# Approximate values from a learned model for materials that may not exist (not first-principles results)

At the ML-r²SCAN level, AlHf<sub>2</sub>Zr in Imm2, orthorhombic shows a color coordinate L* of 79.2.
At the ML-r²SCAN level, ScTa in Cmcm shows a color coordinate L* of 78.9.
According to ML-r²SCAN, Ni<sub>13</sub>Sc<sub>3</sub> in Amm2, orthorhombic has a color coordinate L* of 82.4.
According to ML-r²SCAN, Ni<sub>13</sub>Ti<sub>6</sub>Zn<sub>4</sub> in C2/m, monoclinic has a color coordinate L* of 79.9.
At the ML-r²SCAN level, CaPtSi<sub>2</sub>Zn in I-4m2, tetragonal shows a color coordinate L* of 69.2.
At the ML-r²SCAN level, Au<sub>2</sub>CaCr<sub>4</sub>Y in Amm2, orthorhombic shows a color coordinate L* of 75.7.
According to ML-r²SCAN, Ag<sub>2</sub>RhSc in P4/mmm, tetragonal has a color coordinate L* of 82.6.
According to ML-r²SCAN+rVV10, Sb<sub>4</sub>SnTe<sub>3</sub>Y<sub>8</sub> in Cc, monoclinic has a color coordinate L* of 65.1.
At the ML-r²SCAN level, MnOs<sub>4</sub>Ta<sub>5</sub> in P4/mmm, tetragonal shows a color coordinate L* of 78.0.
According to ML-r²SCAN, CaGaLaMg in F-43m, cubic has a color coordinate L* of 83.4.
According to ML-r²SCAN, LaZnMg2 in P4/mmm has a color coordinate L* of 83.9.
According to ML-r²SCAN, AgGa<sub>2</sub> in Cmmm, orthorhombic has a color coordinate L* of 91.0.
At the ML-r²SCAN level, NiPt3Al4 in R3 shows a color coordinate L* of 74.9.
According to ML-r²SCAN, Ag<sub>2</sub>AuV in P4/mmm, tetragonal has a color coordinate L* of 83.8.
At the ML-r²SCAN level, As<sub>4</sub>Cu<sub>8</sub>La<sub>4</sub>Sn<sub>6</sub>Zr<sub>3</sub> in Pmn2<sub>1</sub>, orthorhombic shows a color coordinate L* of 75.7.
At the ML-r²SCAN+rVV10 level, PtSe<sub>2</sub>Tl<sub>2</sub> in Pbam, orthorhombic shows a color coordinate L* of 72.2.